Note: every value here is a machine-learned estimate of the named method's result; none was calculated or measured. Some random noise has been added.

Checked the ML-estimated hybrid DFT (HSE06) interstitial trapping energy for the vacancy-centred In3V cluster in diamond cubic Si (Fd-3m) after capturing a single Au interstitial (remark: all defects neutral) and got 2.76 eV.
In the case of C occupying one Si site at the interface of Si (100) with an overlayer of NiGe (remark: an idealized interface), the segregation energy (energy change on moving the dopant from inside the semiconductor to its most stable interface site) from ML-estimated DFT (r2SCAN) is -0.7 eV.
Property: binding energy (positive if they attract) (between neutral defects); system: a Na interstitial paired with a H interstitial in cassiterite (SnO2); ML-estimated hybrid DFT (HSE06) value: 0.5 eV.
The interfacial work of separation (both surfaces relaxed, impurity retained by the one that binds it more strongly) for the Rh (001)/ScPO4 (100) boundary decorated with F at a coverage of 1/3 ML (remark: this method failed a lab check: a work of adhesion's change between two substrates), according to ML-estimated r2SCAN+rVV10, is about 1.4 J/m2.
The ML-estimated r2SCAN+rVV10 data give the interfacial work of separation for the TiN (001)/Zr-terminated ZrB2 (0001) stack with Ti at a dose of 6.7e14 cm^-2 between the layers (remark: this method has passed no lab check, and failed one on pairs that react) as about 2.99 J/m2.
Result for N on a host lattice site at the interface of Cr3Si on SiGe (110) (remark: an idealized interface), ML-estimated DFT (r2SCAN) level, bulk-to-interface transfer energy (dopant energy at the best interface site minus that in the semiconductor): about -2.5 eV.
ML-estimated DFT (r2SCAN) puts the work of separation after relaxation for the Y (0001)/polar orthorhombic hafnia-type HfO2 (210) interface with 8.8e14 atoms/cm² of N (remark: not checked against measurements) at 2.5 J/m2.
Q: What is the ML-estimated hybrid DFT (HSE06) Eb (> 0 is attractive) for neutral pair from neutral constituents for C on Ge's site next to Zn on Ge's site in diamond-cubic Ge (Fd-3m)? A: 0.8 eV.
In the case of the O self-interstitial adjacent to Co replacing Hf in monoclinic hafnium oxide (P2$_{1}$/c), the pair binding energy (energy released on pairing) for neutral pair from neutral constituents from ML-estimated hybrid DFT (HSE06) is 1.1 eV.
With the ML-estimated hybrid DFT (HSE06) functional, the binding energy (positive if they attract) (between neutral defects) for La on Ge's site next to interstitial Al in diamond-cubic Ge (Fd-3m) works out to 2.3 eV.
At the ML-estimated DFT (r2SCAN) level, the segregation energy per atom (most stable interface position minus a position inside the semiconductor) for a substitutional Zn atom where Ni2Ge (Co2Si type) meets Si (110) (remark: an idealized interface) is -2.0 eV.
The ML-estimated DFT (r2SCAN) result for the interfacial work of separation (both surfaces relaxed, impurity retained by the one that binds it more strongly) of the Bi (0001)/CoSi2 (110) junction incorporating 1.0e15 atoms/cm² of H (remark: not checked against measurements) is about 0.3 J/m2.
For reference, the ML-estimated DFT (r2SCAN) segregation energy (best interface site versus semiconductor bulk, negative values favour pile-up) for a substitutional In atom at the interface of Si (100) with an overlayer of YIr (remark: an idealized interface) is -1.6 eV.
Next is an interface holding 1.00 ML of O between La (111) and B-terminated ZrB2 (0001) (remark: this method has passed no lab check, and failed one on pairs that react), where ML-estimated r2SCAN+rVV10 puts the work of separation at about 0.63 J/m2.
We consider the In-Pt pair (In$_{Ge}$–Pt$_{i}$) in germanium, for which the ML-estimated hybrid DFT (HSE06) E$_b$ for neutral pair from neutral constituents (isolated defects minus complex) is 1.2 eV.
With exchange and correlation described by ML-estimated hybrid DFT (HSE06), the binding energy of the complex for neutral defects (energy cost of separating the pair) for S_i-Nb_i in gallium antimonide-I is about 0.9 eV.
With exchange and correlation described by ML-estimated DFT (r2SCAN), the bulk-to-interface transfer energy (dopant energy at the best interface site minus that in the semiconductor) for substitutional Ge at the interface of AlN0.14O1.29 on Si (100) (remark: an idealized interface; a learned potential made the glass) is about 0.1 eV.
The relaxed work of separation for Fe (110) on Pd-terminated PdCoO2 (0001) with 0.08 ML of Mn trapped beneath the film (remark: not checked against measurements), according to ML-estimated DFT (r2SCAN), is 4.6 J/m2.
